Source of all values: a machine-learned model estimating the named method's output, not calculations or measurements. Some random noise has been added.

The neutral-state binding energy obtained with ML-predicted HSE06 for the Au-on-Ge substitution immediately neighbouring the Zr-on-Si substitution in SiGe, ordered as zinc blende (the real alloy is random) is 1.2 eV.
As for the nearest-neighbour pair of Mo at an interstitial site and an interstitial Pd atom in MoS2 (P63/mmc), the pairing energy (isolated neutral defects minus neutral pair, positive if bound) with ML-predicted HSE06 comes out at 1.0 eV.
Within the ML-predicted HSE06 approximation, the pair binding energy (neutral charge states, negative if unbound) for one Li atom in place of a host Ge atom and a single Ni atom replacing Si in adjacent positions in the SiGe (F-43m) lattice takes the value 1.1 eV.
Q: What is the ML-predicted r2SCAN+rVV10 work of separation (relaxed, with the impurity staying on whichever surface gives the lower energy) for the Ta(110)/rock salt-type MgO(110) interface after the addition of 12.6 atoms of S per square nanometre (remark: this method failed a lab check: a work of adhesion's change between two substrates)? A: 0.94 J/m2.
